1. distorted perovskite CaHfS3, (010) face: ML-r2SCAN+rVV10 surface energy 0.9 J/m²